Estimated by a model fitted to DFT

C2/m As2Te3(201) on Immm K2PtS2(011) was studied in ML-r2SCAN+rVV10, where its work of separation equals 0.3 J/m².

Within ML-r2SCAN+rVV10, an orthorhombic CaTi2O4 (010)/cubic NaF (100) stack (remark: this method failed a lab check: work of separation) is found to have a work of separation of 1 J/m².

Within ML-r2SCAN+rVV10, a wurtz-stannite AgCd2GaS4 (100)/orthorhombic CaBr2 (100) stack is found to have a work of separation of 0.4 J/m².

Within ML-r2SCAN+rVV10, a cubic SrO (100)/hexagonal LiO (0001) stack is found to have a work of separation of 1.1 J/m².